KBS3 (space group P21/c) by ML-r²SCAN+rVV10, quasi-harmonic to first order -> r²SCAN orientation-averaged coefficient of linear thermal expansion at room temperature 26 ppm/°C
Rb2Sc4CuS10 (space group Fd-3m) by ML-r²SCAN, quasi-harmonic to first order -> r²SCAN orientation-averaged coefficient of linear thermal expansion at room temperature 15 ppm/°C
orthorhombic B20 Ga3 Ti13 (space group Pmmm, no. 47) by ML-r²SCAN, quasi-harmonic to first order -> r²SCAN orientation-averaged coefficient of linear thermal expansion at room temperature 6 ppm/°C
rhombohedral Al1 Li1 O2 (space group R3̄m, no. 166) by ML-r²SCAN, quasi-harmonic to first order -> r²SCAN orientation-averaged coefficient of linear thermal expansion at room temperature 14 ppm/°C
Mg2SiO4 (space group I-43m) by ML-r²SCAN, quasi-harmonic to first order -> r²SCAN orientation-averaged coefficient of linear thermal expansion at room temperature 1 ppm/°C
Hf12Te8CS2 (space group C2/m) by ML-r²SCAN -> direction-averaged coefficient of linear thermal expansion (CLTE) at room temperature 10 ppm/°C
CaMg2Cu3O6 (space group Ama2) by ML-r²SCAN+U -> direction-averaged coefficient of linear thermal expansion (CLTE) at room temperature 11 ppm/°C
trigonal Hg1 Po3 Pt2 (space group P3̄m1, no. 164) by ML-r²SCAN, quasi-harmonic to first order -> r²SCAN orientation-averaged coefficient of linear thermal expansion at room temperature 14 ppm/°C
trigonal Bi1 Cs1 Mo2 O8 (space group P3̄, no. 147) by ML-r²SCAN, quasi-harmonic to first order -> r²SCAN orientation-averaged coefficient of linear thermal expansion at room temperature 18 ppm/°C
monoclinic K1 Mg1 O4 P1 (space group P2₁/c, no. 14) by ML-r²SCAN -> direction-averaged coefficient of linear thermal expansion (CLTE) at room temperature 14 ppm/°C
cubic B6 O21 W2 (space group Fm3̄m, no. 225) by ML-r²SCAN -> direction-averaged coefficient of linear thermal expansion (CLTE) at room temperature 9 ppm/°C
orthorhombic Cu2 V1 (space group Pnma, no. 62) by ML-r²SCAN, quasi-harmonic to first order -> r²SCAN orientation-averaged coefficient of linear thermal expansion at room temperature 13 ppm/°C